A fitted model's guesses for materials that may not exist (not first-principles results)

orthorhombic BaTiO₃ (100)/tetragonal Ca₄As₂O (001), coincidence cell 2 | ML-r2SCAN+rVV10 with HSE06 band edges | ΔEv (BaTiO₃ relative to Ca₄As₂O): -3.30 eV
cubic BN (110)/rhombohedral Y₆WO₁₂ (11-20) | ML-r2SCAN+rVV10 with HSE06 band edges | ΔEv (BN relative to Y₆WO₁₂): -0.73 eV
rhombohedral ZnSnF₆ (01-12)/rhombohedral Bi₂Te₂Se (0001), coincidence cell 2 | ML-r2SCAN+rVV10 with HSE06 band edges | ΔEv (ZnSnF₆ relative to Bi₂Te₂Se): -6.03 eV
cubic Na₂Se (110)/cubic C (111) | ML-r2SCAN+rVV10 with HSE06 band edges | ΔEv (Na₂Se relative to C): -0.44 eV
cubic SrO (100)/rhombohedral CsGeI₃ (11-20) | ML-r2SCAN+rVV10 with HSE06 band edges | ΔEv (SrO relative to CsGeI₃): 0.07 eV
tetragonal La₂Pd₂O₅ (100)/orthorhombic BaZnOS (110) | ML-r2SCAN+rVV10 with HSE06 band edges | ΔEv (La₂Pd₂O₅ relative to BaZnOS): -0.76 eV
I-42d CdSnP2(100) on Pm-3m BaSnO3(100) | ML-r2SCAN+rVV10 with HSE06 band edges | ΔEv (CdSnP₂ relative to BaSnO₃): 2.04 eV
trigonal Ge₂Sb₂Te₅ (0001)/hexagonal AcBr₃ (11-20) | ML-r2SCAN+rVV10 with HSE06 band edges | ΔEv (Ge₂Sb₂Te₅ relative to AcBr₃): 3.30 eV